Surrogate-model predictions

Task: estimate the ML-predicted HSE06 result for Al on Si's site next to interstitial N in 4H-SiC (space group P63mc) (remark: shallow levels aren't counted).
Answer: transition level above valence band (+2/+1) 0.15 eV

Task: estimate the ML-estimated HSE06 result for Nb substituting for Ga immediately neighbouring substitutional Se on the N site in wurtzite GaN.
Answer: E_B (neutral) 0.42 eV

Task: estimate the estimated HSE06 result for the C-on-O substitution paired with Cd at a site normally held by Hf at nearest-neighbour distance in monoclinic HfO2 (space group P21/c).
Answer: energy lowering upon pairing, C_O(+2) + Cd_Hf(-2) → C_O–Cd_Hf(0) 2.02 eV

Task: estimate the ML-HSE06 result for substitutional Y on the Al sublattice beside a C_Al substitution in wurtzite AlN (remark: shallow levels aren't counted).
Answer: depth of the -2/-3 level below the CBM 0.61 eV

Q: What does surrogate HSE06 give for a nearest-neighbor pair of a H_i interstitial and molybdenum in place of one indium atom in bixbyite In2O3 (space group Ia-3)?
A: The reaction energy gain for Mo_In(+1) + H_i(+1) + e⁻ → Mo_In–H_i(+1) is -0.28 eV.

Q: What does ML-predicted HSE06 give for the C_i defect in the first coordination shell of one As atom in place of a host O atom in MgO (space group Fm-3m) (remark: shallow levels aren't counted)?
A: The position of the +2/+1 level above the VBM is 2.17 eV.

Q: What does ML-HSE06 give for a nearest-neighbor pair of Na in place of one Si atom and C at a Si site in α-quartz SiO2?
A: The binding energy (positive if they attract) (C_Si(0) + Na_Si(-1) → C_Si–Na_Si(-1)) is 1.72 eV.

Task: estimate the ML-predicted HSE06 result for one Li atom in place of a host Zn atom adjacent to a single Hf atom replacing Zn in zinc-blende ZnSe (remark: shallow levels aren't counted).
Answer: +1/0 ionization level above the VBM 2.32 eV

Task: estimate the ML-HSE06 result for one S atom in place of a host Si atom and Cd on the Si sublattice side by side in diamond cubic Si (space group Fd-3m) (remark: shallow levels aren't counted).
Answer: E(+1/0) − E_VBM 0.18 eV

Task: estimate the ML-HSE06 result for substitutional tin on the tungsten sublattice paired with a zinc atom occupying a tungsten site in 2H-WSe2.
Answer: binding energy (positive if they attract) (between neutral defects) 0.39 eV

Q: What does ML-HSE06 give for the nearest-neighbour pair of Zn at a site normally held by B and Ni at an interstitial site in h-BN (space group P63/mmc) (remark: shallow levels aren't counted)?
A: The CBM-referenced depth of ε(0/-1) is 1.89 eV.

Task: estimate the ML-predicted HSE06 result for a Co atom at an interstitial site beside substitutional Hf on the Sn sublattice in rutile SnO2.
Answer: pair binding energy (Hf_Sn(0) + Co_i(+1) → Hf_Sn–Co_i(+1)) 0.18 eV